Estimates for ideal, clean interfaces

formula & method & remark & work of interfacial separation [J m-2] \\
\hline
HfMo₂ (111)/AgAlSe₂ (101) interface & ML-estimated r²SCAN+rVV10 & this method failed a lab check: work of separation & 2.43 \\
P-6m2 MoP(10-10) on Fm-3m HgF2(110) & ML-estimated r²SCAN+rVV10 & this method failed a lab check: work of separation & 1.35 \\
Ti₂GaN (101̄1)/Al (100) interface & ML-estimated r²SCAN+rVV10 & - & 2.46 \\
Bi₂Ru₂O₇ (111)/Hf₂N₂S (0001) interface & ML-estimated r²SCAN+rVV10 & this method failed a lab check: work of separation & 2.46 \\